Estimates for ideal, clean interfaces

surrogate r2SCAN+rVV10 predicts that zinc-blende BN (100) with a cubic TaC (100) overlayer (remark: this method failed a lab check: work of separation) has an ideal work of separation (W_sep) of 1.9 J/m^2.

surrogate r2SCAN+rVV10 gives Fm-3m ScSb(100) on I-42d MgGeAs2(110) (remark: this method failed a lab check: work of separation) an ideal work of separation (W_sep) of 0.8 J/m^2.